Properties predicted by machine learning for materials that may not exist (not calculations):

Within ML-r2SCAN+rVV10 with HSE06 band edges, Pm-3m SrHg(110) on F-43m ThNiSn(110) (remark: this method failed a lab check) is found to have an E_c − E_F at the interface of -0.03 eV.